Read every value below as a machine-learned estimate of what the stated method would give, not as a calculation or measurement. Some random noise has been added.

Within the ML-predicted HSE06 approximation, the binding energy (drop in energy from two distant neutral defects to one neutral pair) for a complex of Zr at an interstitial site and one Al atom in place of a host Si atom at nearest-neighbour separation in α-quartz SiO2 takes the value 7.1 eV.
The separation energy per unit area (after relaxation, impurity kept on the side that minimizes the energy) obtained with ML-predicted r2SCAN+rVV10 for the interface between Pt(111) and Al2SiO5(001) (andalusite structure) containing N at a coverage of 1/4 ML (remark: this method failed a lab check: a work of adhesion's change between two substrates) is about 0.5 J/m².
Within the ML-predicted r2SCAN approximation, the relaxed work of separation (impurity left on the energetically preferred surface) for an overlayer of Bi(0001) on MoN-ended MoN(11-20) (δ-MoN structure) with 5.4 atoms/nm² of N at the buried interface (remark: not checked against measurements) takes the value 0.5 J/m².
As for the first-neighbour pair formed by substitutional Hf on the Te site and the P-on-Mo substitution in monolayer MoTe2, the binding energy (energy released when two neutral defects form a neutral pair) with ML-predicted HSE06 comes out at about 3.3 eV.
Property: pair binding energy (neutral charge states, negative if unbound); system: Cu at an interstitial site next to an interstitial Nb atom in germanium; ML-predicted HSE06 value: 1.0 eV.
Here the dopant segregation energy (positive if the dopant prefers the semiconductor interior to every interface site) for a substitutional P atom sitting between the Pd5In3 (relaxed from COD 1539292) film and the Si(111) surface (remark: an idealized interface) is given by ML-predicted r2SCAN as about -0.77 eV.
Evaluating the binding energy for interstitial Na next to a single Zn vacancy in ZnSe (remark: all defects neutral) with ML-predicted HSE06 gives about 3.6 eV.
Within the ML-predicted r2SCAN+rVV10 approximation, the relaxed interfacial work of separation for the RuAl(110)/TaB(111) (CrB structure) boundary decorated with 9.8 atoms/nm² of F (remark: this method has passed no lab check, and failed one on pairs that react) takes the value 1.0 J/m².
The segregation energy (dopant energy at the best interface site minus that inside the semiconductor) for an interstitial Au atom placed at the ZrZn (relaxed from COD 1540230)-on-Ge(110) interface (remark: an idealized interface), according to ML-predicted r2SCAN, is about -2.6 eV.
ML-predicted r2SCAN puts the dopant segregation energy for interstitial S at the Ge(110) face beneath a layer of Ni2Ge (remark: an idealized interface) at -2.2 eV.
If you need the dopant segregation energy (best interface site relative to the semiconductor interior, negative if the interface is preferred) for an extra vanadium atom between lattice sites at the plane of contact between RhGe and SiGe(110) (remark: an idealized interface), ML-predicted r2SCAN gives about -1.42 eV.
With exchange and correlation described by ML-predicted r2SCAN, the interface segregation energy for an interface between amorphous AlO1.29N0.14 and Si(001) containing Sb occupying one Si site (remark: an idealized interface; a learned potential made the glass) is about -0.37 eV.
Going by ML-predicted HSE06, the neutral-state binding energy for a single Fe interstitial with F on the Si sublattice as its nearest neighbour in SiGe should be about 2.35 eV.
The predicted binding energy (drop in energy from two distant neutral defects to one neutral pair) for Mo at a site normally held by Ge paired with the Fe_i defect at nearest-neighbour distance in GeO2 (P3121), using ML-predicted HSE06, is 3.63 eV.
Method: ML-predicted HSE06; property: pair binding energy; structure: the Nb interstitial and the N vacancy in adjacent positions in the wurtzite GaN lattice (remark: all defects neutral); value: 3.3 eV.
